1. amorphous germanium-silicon-selenium (20 at.% Ge, 54 at.% Si and 26 at.% Se): ML-r²SCAN+rVV10 (remark: a learned potential made the glass) average CN 4
2. cobalt-iron-chromium-boron glass (35 at.% Co, 24 at.% Fe, 17 at.% Cr and 24 at.% B): ML-r2SCAN (remark: a learned potential made the glass) average CN 12
3. copper-nickel-tantalum-zirconium glass (59 at.% Cu, 26 at.% Ni, 8 at.% Ta and 7 at.% Zr): ML-r2SCAN (remark: a learned potential made the glass) average CN 12
4. amorphous germanium-tellurium-selenium (33 at.% Ge, 53 at.% Te and 14 at.% Se): ML-r²SCAN+rVV10 (remark: a learned potential made the glass) average CN 3
5. amorphous Fe54B30Si16: ML-r2SCAN (remark: a learned potential made the glass) average CN 11
6. amorphous Fe44Co21Hf35: ML-r2SCAN (remark: a learned potential made the glass) average CN 12
7. amorphous germanium-tellurium (18 at.% Ge and 82 at.% Te): ML-r²SCAN+rVV10 (remark: a learned potential made the glass) average CN 2
8. amorphous antimony-tellurium-selenium (21 at.% Sb, 28 at.% Te and 51 at.% Se): ML-r²SCAN+rVV10 (remark: a learned potential made the glass) average CN 2
9. iron-yttrium-boron glass (71 at.% Fe, 15 at.% Y and 14 at.% B): ML-r2SCAN (remark: a learned potential made the glass) average CN 12
10. amorphous antimony-phosphorus-sulfur (26 at.% Sb, 9 at.% P and 65 at.% S): ML-r²SCAN+rVV10 (remark: a learned potential made the glass) average CN 2
11. nickel-copper-silicon glass (80 at.% Ni, 9 at.% Cu and 11 at.% Si): ML-r2SCAN (remark: a learned potential made the glass) average CN 12
12. amorphous Ag15Zr34S51: ML-r²SCAN+rVV10 (remark: a learned potential made the glass) average CN 7